Rough figures, taken from calculations and perturbed at random.

When a tetragonal Zr₃Ge(100)/cubic TiIr₃(100) junction is treated with approximate r2SCAN+rVV10, the work of separation is about 5.28 J/m².
For P63/mmc BaNiO3(10-10) on Immm Li2PdO2(001), the approximate r2SCAN+rVV10 work of separation is 1.4 J/m².
For the work of separation of TiN(001) on SrHfO3(001) (orthorhombic perovskite structure) (remark: this method failed a lab check: a work of adhesion's change between two substrates), approximate r2SCAN+rVV10 yields about 1.4 J/m².
When a B2 NdHg(100)/tetragonal NbAs(001) junction is treated with approximate r2SCAN+rVV10, the work of separation is about 2.97 J/m².
The table lists the approximate r2SCAN+rVV10 work of separation for a B1 MgO(100)/trigonal CaMg₂Sb₂(101̄1) junction as about 0.16 J/m².
The predicted work of separation for a monoclinic Cu₂SiS₃(010)/orthorhombic TlF(100) junction, using approximate r2SCAN+rVV10, is about 0.46 J/m².
System: R-3m CuGaO2(01-12) on F-43m TaRuSb(110); functional: approximate r2SCAN+rVV10; work of separation: 2.11 J/m².
Our approximate r2SCAN+rVV10 estimate of the work of separation for Cmmm BiTi8O7(010) on Fddd RuAl2(001) (remark: this method failed a lab check: work of separation) is about 2.4 J/m².
The table lists the approximate r2SCAN+rVV10 work of separation for a monoclinic Ni₃Sn₄(001)/cubic BAs(110) junction (remark: this method failed a lab check: work of separation) as about 1.8 J/m².
[approximate r2SCAN+rVV10] The work of separation for a tetragonal KInTe₂(110)/rhombohedral BaSiF₆(112̄0) junction is 0.84 J/m².
System: the interface between Sr(111) and VC(110); functional: approximate r2SCAN+rVV10; work of separation: 2.58 J/m².
For a system consisting of the interface between Sn(100) and BaWO₄(001) (remark: this method failed a lab check: a work of adhesion's change between two substrates), the approximate r2SCAN+rVV10 work of separation is about 0.0 J/m².
The approximate r2SCAN+rVV10 number for the work of separation of a B2 ThTe(100)/rhombohedral KNdS₂(101̄4) junction (remark: this method failed a lab check: work of separation) is about 1.1 J/m².
In the approximate r2SCAN+rVV10 description of Ta(110) on TiO2-ended SrTiO3(001) (cubic perovskite structure) (remark: this method failed a lab check: a work of adhesion's change between two substrates), the work of separation is 3.19 J/m².
With exchange and correlation described by approximate r2SCAN+rVV10, the work of separation for a monoclinic HfS₃(001)/rhombohedral CaMgC₂O₆(213̄4) junction is 0.13 J/m².
